Input parameters for BaFe4As3: ML-estimated Debye temperature = 295 K
Input parameters for LiAgSi: ML-estimated Debye temperature = 388 K
Input parameters for V0.87Ta0.13: ML-estimated Debye temperature = 306 K
Input parameters for Ca2Fe3Sb2: ML-estimated Debye temperature = 323 K
Input parameters for LuTa6Sn6: ML-estimated Debye temperature = 304 K
Input parameters for In3SbSe3: ML-estimated Debye temperature = 170 K
Input parameters for CaPd2Sn2: ML-estimated Debye temperature = 209 K
Input parameters for Ca2YIrO6: ML-estimated Debye temperature = 368 K
Input parameters for K4MgMn2F10: ML-estimated Debye temperature = 415 K
Input parameters for Hf4CuSi7: ML-estimated Debye temperature = 561 K
Input parameters for Al2CuIr0.1Pt0.9: ML-estimated Debye temperature = 339 K
Input parameters for CuIr2Te3.65S0.35: ML-estimated Debye temperature = 133 K